Surrogate-model predictions for real and hypothetical materials (not simulated directly):

Calculations on a-Ta₀.₈₆Ti₀.₀₉Na₀.₀₅O₂.₃₅ with ML-r²SCAN (remark: a learned potential made the glass) yield a DC dielectric constant of 19.6.
Calculations on a-Se₀.₄₆As₀.₃₉S₀.₁₅ with ML-r²SCAN+D3 (remark: a learned potential made the glass) yield a formation energy per atom of -0.02 eV/atom.
Calculations on La3Cr2Sn2 (Immm) with ML-r²SCAN yield a predicted electronic band gap of 0.00 eV.
Calculations on Sr₃CdHg₄Se₆O₂ (Fmm2, No. 42) with ML-r²SCAN+rVV10 yield a predicted electronic band gap of 1.13 eV.
Calculations on Cu3Au(111) on CaF2(110) (fluorite structure) with ML-r²SCAN+rVV10 with HSE06 band edges yield an electron injection barrier of 4.62 eV.
Calculations on Ce on Zn's site in MgZnO2 (Pmc21) with ML-r²SCAN with HSE06 band edges (remark: further charges may be stable) yield a (0/−) charge transition level above the VBM of 4.34 eV.
With ML-HSEsol, we obtain for KMgBe₅Ge₂P₇ (P1, No. 1) a low-frequency dielectric constant of 11.1.
With ML-HSE06 + SOC, we obtain for the In₀.₄₃₇₅Ga₀.₅₆₂₅As₀.₇₅P₀.₂₅/AlGaAs (81.25% Al) heterojunction on a (001) Al₀.₆₈₇₅Ga₀.₃₁₂₅P substrate (remark: this method failed a lab check) a VBM of In₀.₄₃₇₅Ga₀.₅₆₂₅As₀.₇₅P₀.₂₅ relative to Al₀.₈₁₂₅Ga₀.₁₈₇₅As of 0.51 eV.